Rough figures, taken from calculations and perturbed at random

Calculations on Al at a Si site paired with a Na_i interstitial in α-quartz SiO2 with approximate HSE06 (remark: the host may rearrange around Al_Si–Na_i(-2); some electrons of Al_Si–Na_i(-2) may be the host's own; the host may rearrange around Na_i(-1)) yield an energy gain upon Al_Si(-1) + Na_i(-1) → Al_Si–Na_i(-2) of -0.45 eV.
Calculations on Ca in place of one Al atom next to N at an O site in alpha-Al2O3 (space group R-3c) with approximate HSE06 (remark: Ca_Al–N_O(+4) can rearrange into a lower defect; Ca_Al–N_O(+4) may not be converged; the host may rearrange around Ca_Al–N_O(+4)) yield a pair binding energy (Ca_Al(+1) + N_O(+3) → Ca_Al–N_O(+4)) of 2.7 eV.